Estimated by a model fitted to DFT

According to estimated r2SCAN+rVV10, Ti$_2$GaN(0001) grown on TaGe$_2$(0001) has a work of separation of 5.5 J/m2.
According to estimated r2SCAN+rVV10, Ag(111) bonded to VSi-terminated V$_3$Si(001) (remark: this method has passed no lab check, and failed one on pairs that react) has a work of separation of 2.6 J/m2.
According to estimated r2SCAN+rVV10, CoGe$_2$(110) grown on TaNi$_3$(100) has a work of separation of 3.7 J/m2.
At the estimated r2SCAN+rVV10 level, TlSe(211) grown on Ba$_2$CaWO$_6$(001) shows a work of separation of 0.6 J/m2.
At the estimated r2SCAN+rVV10 level, cubic HfO$_2$(111) grown on Ba$_2$PCl(0001) shows a work of separation of 0.4 J/m2.
At the estimated r2SCAN+rVV10 level, Pb(001) bonded to Mo$_2$B(101) (remark: this method has passed no lab check, and failed one on pairs that react) shows a work of separation of 2.2 J/m2.
At the estimated r2SCAN+rVV10 level, Sr$_3$As$_4$(110) grown on SrSnO$_3$(010) shows a work of separation of 1.5 J/m2.
At the estimated r2SCAN+rVV10 level, Fm-3m HoS(100) on Pa-3 RuSe2(100) (remark: this method failed a lab check: work of separation) shows a work of separation of 1.5 J/m2.
According to estimated r2SCAN+rVV10, CuAu(110) grown on 1T'-MoTe$_2$(001) has a work of separation of 1.1 J/m2.
At the estimated r2SCAN+rVV10 level, ScTaO$_4$(010) grown on BaI$_2$(101) shows a work of separation of 0.6 J/m2.
According to estimated r2SCAN+rVV10, CuS(0001) grown on tetragonal ZrO$_2$(101) (remark: this method failed a lab check: work of separation) has a work of separation of 1.2 J/m2.
According to estimated r2SCAN+rVV10, Ag$_2$F(01$\bar{1}$1) grown on CdGeAs$_2$(101) (remark: this method failed a lab check: work of separation) has a work of separation of 0.8 J/m2.
According to estimated r2SCAN+rVV10, BaNbO$_3$(110) grown on CuInSe$_2$(103) (remark: this method failed a lab check: work of separation) has a work of separation of 1.1 J/m2.
At the estimated r2SCAN+rVV10 level, tetragonal PbTiO$_3$(100) grown on SrSb$_2$O$_6$(10$\bar{1}$1) shows a work of separation of 1.2 J/m2.
At the estimated r2SCAN+rVV10 level, VN(100) grown on Cs$_2$O(0001) (remark: this method failed a lab check: work of separation) shows a work of separation of 0.4 J/m2.
According to estimated r2SCAN+rVV10, Rb$_2$S$_3$(110) grown on Cu$_2$MgSiS$_4$(010) has a work of separation of 0.5 J/m2.
According to estimated r2SCAN+rVV10, MnPd(101) grown on HgCdO$_2$(100) (remark: this method failed a lab check: work of separation) has a work of separation of 1.9 J/m2.
At the estimated r2SCAN+rVV10 level, Sr$_3$SnO(100) grown on hexagonal MoTe$_2$(0001) (remark: this method failed a lab check: work of separation) shows a work of separation of 0.9 J/m2.
According to estimated r2SCAN+rVV10, P-62m Pd2Si(0001) on P63/mmc Ta2GaC(0001) has a work of separation of 4.7 J/m2.
At the estimated r2SCAN+rVV10 level, TmAu(110) grown on β-W(100) shows a work of separation of 3.6 J/m2.
According to estimated r2SCAN+rVV10, I4/mcm Pt3Ge(211) on Fm-3m Cu(100) has a work of separation of 3.4 J/m2.
At the estimated r2SCAN+rVV10 level, AgMg(110) bonded to Al-terminated AlB$_2$(0001) (remark: this method has passed no lab check, and failed one on pairs that react) shows a work of separation of 1.9 J/m2.
According to estimated r2SCAN+rVV10, TaC(100) grown on Bi$_2$Ir$_2$O$_7$(100) has a work of separation of 2.1 J/m2.
At the estimated r2SCAN+rVV10 level, Y$_3$Ge$_4$(001) grown on Hf(10$\bar{1}$0) shows a work of separation of 2.8 J/m2.
According to estimated r2SCAN+rVV10, CuZn(110) on Al-ended Nb2AlC(0001) (211 MAX structure) (remark: this method has passed no lab check, and failed one on pairs that react) has a work of separation of 2.9 J/m2.
According to estimated r2SCAN+rVV10, I4/mmm WSi2(110) on Fm-3m HfC(100) has a work of separation of 2.8 J/m2.
At the estimated r2SCAN+rVV10 level, Ir$_3$Si(001) grown on LaCu$_2$(10$\bar{1}$1) shows a work of separation of 4 J/m2.
At the estimated r2SCAN+rVV10 level, Tl(0001) on ZnF2(100) (rutile structure) (remark: this method has passed no lab check, and failed one on pairs that react) shows a work of separation of 0.4 J/m2.
At the estimated r2SCAN+rVV10 level, CuBS$_2$(103) grown on Ba$_4$As$_2$O(101) shows a work of separation of 1.2 J/m2.
At the estimated r2SCAN+rVV10 level, Ba$_3$Nb$_2$O$_8$(01$\bar{1}$2) grown on CaHCl(001) shows a work of separation of 0.4 J/m2.
At the estimated r2SCAN+rVV10 level, ZrGe$_2$(021) grown on cubic CuI(110) (remark: this method failed a lab check: work of separation) shows a work of separation of 0.8 J/m2.
At the estimated r2SCAN+rVV10 level, hexagonal C(0001) grown on hexagonal NbN(10$\bar{1}$0) shows a work of separation of 0.5 J/m2.